Estimated by a model fitted to DFT

Crystal, Symmetry, System, Functional, Remark, Result
GaN, P63mc, "Ru migration by the interstitial mechanism, wurtzite, charge +1", estimated HSE06, -, migration barrier 1.33 eV
Ga2O3, -, "Lu on Ga moving with a neighbouring V_Ga with charge -3, β-phase", ML-predicted r2SCAN, -, long-range migration barrier 2.08 eV
bixbyite Y2O3, -, nearest-neighbor pair of a F atom at an interstitial site and substitutional Fe on the Y sublattice, surrogate HSE06, -, binding energy with pair and constituents neutral 0.68 eV
α-Al2O3, -, complex of the Sr-on-Al substitution and Cl substituting for O at nearest-neighbour separation, ML-HSE06, shallow levels aren't counted, (+1/0) level measured from the valence band maximum 0.97 eV
AlN, -, "Mn in interstitial configuration with charge +1, wurtzite", ML-estimated HSE06, -, hopping barrier for long-range diffusion 2.65 eV
4H-SiC, -, complex of one N atom in place of a host C atom and the Se_C substitutional defect at nearest-neighbour separation, estimated HSE06, shallow levels aren't counted, transition level above valence band (0/-1) 3.13 eV
cubic diamond (C), -, barium substitutional neighboring a vanadium interstitial defect, estimated HSE06 hybrid DFT, shallow levels aren't counted, (0/-) CTL above the VBM 3.42 eV
Si, Fd-3m, "Nb migration by the vacancy mechanism, diamond-cubic, on Si's site, paired with a vacancy of Si, charge +1", ML-r2SCAN, -, migration barrier 1.91 eV
zinc-blende ZnS, -, Ag substituting for Zn paired with the Mo-on-Zn substitution at nearest-neighbour distance, surrogate HSE06, -, binding energy of the neutral pair 1.81 eV
monoclinic HfO2, -, Sn atom occupying a Hf site next to a Ni interstitial, ML-HSE06, -, binding energy evaluated at mid-gap 0.2 eV
litharge-type SnO, -, Al on Sn's site next to Zr on Sn's site, estimated HSE06, -, binding energy (positive if they attract) (Fermi level at mid-gap) 0.03 eV
alpha-quartz SiO2, P3221, "complex of the O vacancy and an extra, interstitial K atom", surrogate HSE06, shallow levels aren't counted, location of ε(0/-1) above the valence band edge 6.39 eV